Neural-network predictions for real and hypothetical materials (not simulated directly).

* Zr16Ru17Zn15 in I-43m, (110) surface: ML-RPBE adsorption energy of O by RPBE -2.11 eV
* tetragonal As1 Ga3 Ni12 (312) in P4/mmm: ML-RPBE adsorption energy of H by RPBE -0.68 eV
* orthorhombic Cu2 S4 Sn1 Th1 (010) in Pmn2_1: an ML model of the study of adsorption in HSE06 (starting from r2SCAN's structures) adsorption energy of S by HSE06 0.66 eV
* trigonal C6 Mo5 Ti1 (01-11) in P-3m1: an ML model of the study of adsorption in HSE06+D4 (starting from r2SCAN+rVV10's structures) adsorption energy of O by HSE06+D4 -0.95 eV
* monoclinic Au1 Nb1 Ta2 (011) in P2_1/m: ML-RPBE adsorption energy of CO by RPBE -2.17 eV
* orthorhombic Ag3 Zn13 (031) in Amm2: ML-RPBE adsorption energy of H by RPBE 0.35 eV
* orthorhombic Hf2 Pt1 Rh1 (100) in Pmc2_1: an ML model of the study of adsorption in HSE06+D4 (starting from r2SCAN's structures) adsorption energy of H by HSE06+D4 -0.94 eV
* triclinic Ac2 As1 I3 In2 Rb2 Sb2 (010) in P1: ML-DFT (r2SCAN) adsorption energy of H2O by r2SCAN -0.78 eV
* rhombohedral In2 N4 Zn3 (10-11) in R3m: an ML model of the study of adsorption in HSE06+D4 (starting from r2SCAN's structures) adsorption energy of OH by HSE06+D4 -0.01 eV
* orthorhombic Ba2 Mn1 S4 (100) in Pnma: ML-RPBE adsorption energy of S by RPBE 0.30 eV
* hexagonal C4 Cr3 Re2 (10-11) in P6_3/mmc: ML-DFT (r2SCAN) adsorption energy of CO by r2SCAN -2.45 eV
* orthorhombic As3 Ba8 In4 N6 (010) in Pmm2: ML-RPBE adsorption energy of C by RPBE 3.34 eV
* CaRuO3 in I4/mcm, (100) surface: an ML model of the study of adsorption in HSE06 (starting from r2SCAN+rVV10's structures) adsorption energy of S by HSE06 -0.59 eV
* orthorhombic Ga3 Ge1 Sr2 (111) in Fmmm: an ML model of the study of adsorption in HSE06+D4 (starting from r2SCAN's structures) adsorption energy of OH by HSE06+D4 -1.44 eV
* SrZn3S4 in P-43m, (100) surface: an ML model of the study of adsorption in HSE06 (starting from r2SCAN's structures) adsorption energy of H by HSE06 1.17 eV
* monoclinic C3 Ca2 (010) in C2/m: an ML model of the study of adsorption in HSE06 (starting from r2SCAN's structures) adsorption energy of O by HSE06 -0.30 eV
* trigonal C1 Ga1 Hf1 Nb1 (0001) in P-3m1: ML-DFT (r2SCAN) adsorption energy of OH by r2SCAN -2.85 eV
* hexagonal Cd2 Ti1 (10-10) in P6/mmm: ML-DFT (r2SCAN) adsorption energy of H by r2SCAN -0.69 eV
* monoclinic Au5 Ga2 Zn2 (001) in C2/m: an ML model of the study of adsorption in HSE06 (starting from r2SCAN's structures) adsorption energy of CO by HSE06 -0.14 eV
* MgPdGa in P-62m, (21-31) surface: ML-RPBE adsorption energy of CO by RPBE -0.55 eV
* Cr2BeSi in P21/m, (012) surface: an ML model of the study of adsorption in HSE06 (starting from r2SCAN's structures) adsorption energy of CO by HSE06 -1.92 eV
* tetragonal P2 S1 Sc4 Se1 (001) in I-4m2: ML-DFT (r2SCAN) adsorption energy of H by r2SCAN 0.61 eV
* monoclinic Ni5 O2 W5 (101) in C2/m: ML-DFT (r2SCAN) adsorption energy of F by r2SCAN -1.56 eV
* tetragonal Li1 Te4 Y3 (100) in I4/mmm: an ML model of the study of adsorption in HSE06 (starting from r2SCAN's structures) adsorption energy of C by HSE06 4.00 eV
* monoclinic In1 Ni1 Sn3 (20-1) in C2/m: an ML model of the study of adsorption in HSE06+D4 (starting from r2SCAN's structures) adsorption energy of C by HSE06+D4 4.04 eV
* ZnGa2TiN4 in Pna21, (010) surface: an ML model of the study of adsorption in HSE06+D4 (starting from r2SCAN's structures) adsorption energy of S by HSE06+D4 -0.32 eV
* CrRu4 in Fmmm, (001) surface: an ML model of the study of adsorption in HSE06 (starting from r2SCAN's structures) adsorption energy of N by HSE06 -1.20 eV
* Ta2MnCo5B2 in P4/mbm, (100) surface: ML-RPBE adsorption energy of H by RPBE -0.81 eV
* cubic Cl8 Ti1 Y7 (111) in Fm-3m: ML-RPBE adsorption energy of O by RPBE -2.48 eV
* hexagonal Bi1 Fe1 (10-10) in P6_3/mmc: ML-RPBE adsorption energy of O by RPBE 0.39 eV
* cubic Cu1 Pd1 (110) in Pm-3m: ML-RPBE adsorption energy of H by RPBE -0.30 eV
* orthorhombic Fe1 Zn1 Zr1 (031) in Imma: ML-DFT (r2SCAN) adsorption energy of N by r2SCAN -2.36 eV